ML estimates

formula  theory  remark  work of separation [J/m²]
F-43m GaAs(111)B on R-3 MnTiO3(01-12)  ML-r2SCAN+rVV10  this method failed a lab check  0.98
P6₃/mmc WSe₂(0001) on a Fd3̄m ZnGa₂S₄(110) substrate  ML-r2SCAN+rVV10  this method failed a lab check  0.23